Estimated by a model fitted to DFT

ML-HSE06 predicts that a pair made of a lithium interstitial defect and a vacancy on the oxygen sublattice in bixbyite O3Y2 has an association energy (positive means attraction) for neutral defects of 0.78 eV. ML-estimated HSE06 predicts that a pair made of a tantalum-for-zirconium substitution and an iron-for-zirconium substitution in ordered Hf0.5Zr0.5O2 (Pc, no. 7) (ordered mixed crystal) has an association energy (positive means attraction) for neutral defects of 3.79 eV. surrogate HSE06 predicts that W on Hf's site next to W on Hf's site in monoclinic HfO2 (P21/c) has an association energy (positive means attraction) for W_Hf⁺¹ + W_Hf⁺² -> (W_Hf-W_Hf)⁺³ of -0.14 eV. ML-predicted HSE06 gives a pair made of a manganese-for-germanium substitution and a potassium-for-germanium substitution in α-quartz GeO2 (P3121, no. 152) an association energy (positive means attraction) for K_Ge⁰ + Mn_Ge⁺¹ -> (K_Ge-Mn_Ge)⁺¹ of 1.39 eV. estimated HSE06 predicts that a pair made of a copper interstitial defect and a substitutional antimony atom in Ge-I has an association energy (positive means attraction) for Sb_Ge⁺¹ + Cu_i⁺¹ + 2 e⁻ -> (Sb_Ge-Cu_i)⁰ of -0.11 eV. ML-predicted HSE06 gives a pair made of a beryllium-for-indium substitution and a boron-for-gallium substitution in GaInO4Zn (P2/m, no. 10) (ordered mixed crystal) an association energy (positive means attraction) for B_Ga⁺¹ + Be_In⁺¹ -> (B_Ga-Be_In)⁺² of 0.25 eV. estimated HSE06 predicts that a pair made of a beryllium interstitial defect and an aluminum-for-zirconium substitution in m-O2Zr has an association energy (positive means attraction) for Al_Zr⁻¹ + Be_i⁰ -> (Al_Zr-Be_i)⁻¹ of 0.76 eV. ML-HSE06 predicts that a pair made of a lithium-for-aluminum substitution and a barium-for-aluminum substitution in wurtzite AlN (P63mc, no. 186) has an association energy (positive means attraction) for Ba_Al⁰ + Li_Al⁰ -> (Ba_Al-Li_Al)⁰ of 1.98 eV. estimated HSE06 gives a pair made of a nickel interstitial defect and an oxygen-for-carbon substitution in 3C-CSi (F-43m, no. 216) an association energy (positive means attraction) for O_C⁺² + Ni_i⁰ -> (O_C-Ni_i)⁺² of 0.44 eV. ML-HSE06 gives a pair made of a beryllium interstitial defect and a tantalum-for-aluminum substitution in sapphire (Al2O3) an association energy (positive means attraction) for neutral defects of 1.58 eV. surrogate HSE06 gives a pair made of a lithium-for-zinc substitution and an iron-for-zinc substitution in wurtzite OZn (P63mc, no. 186) an association energy (positive means attraction) for Fe_Zn⁰ + Li_Zn⁻¹ -> (Fe_Zn-Li_Zn)⁻¹ of 0.04 eV. ML-HSE06 gives a pair made of a magnesium-for-silicon substitution and an iron-for-silicon substitution in beta-N4Si3 (P63/m, no. 176) an association energy (positive means attraction) for Fe_Si⁰ + Mg_Si⁰ -> (Fe_Si-Mg_Si)⁰ of 1.01 eV. ML-HSE06 predicts that a pair made of a nickel interstitial defect and a beryllium-for-gallium substitution in wurtzite GaN (P63mc, no. 186) has an association energy (positive means attraction) for neutral defects of 2.77 eV. ML-HSE06 gives a pair made of an antimony-for-tungsten substitution and a boron-for-tungsten substitution in 2H-S2W an association energy (positive means attraction) for neutral defects of 0.4 eV. surrogate HSE06 gives a pair made of a potassium interstitial defect and a native carbon interstitial in cubic diamond (C) an association energy (positive means attraction) for Fermi energy at the conduction band edge of 4.84 eV. ML-predicted HSE06 gives Sb on B's site next to interstitial Cl in h-BN (P63/mmc) an association energy (positive means attraction) for Sb_B⁰ + Cl_i⁰ -> (Sb_B-Cl_i)⁰ of 1.61 eV.